Meanwhile, the ML-estimated average volume per atom of CsGdH2S2O9 is 13.96 Å³/atom.
Mn0.4Pt3.6 (Pm-3m) has an ML-estimated elastic constant C11 of 390 GPa at room temperature.
Correction: the ML-estimated transverse speed of sound of P2_1/c K5SiAs3 is 1876 m/s.
As discussed, the ML-estimated static dielectric constant of AgCP is 7.7.
The ML-estimated band gap of BaMgSnSe4 equals 2.30 electron volts.
material=MnSm, property=ML-estimated elastic constant C44, value=29.0 GPa
The ML-estimated elastic constant C44 of AlB3N4 is of order 168 gigapascals.
Lu26In9Co8 [P4/mbm] exhibits an ML-estimated melting point T_m of 1600 K.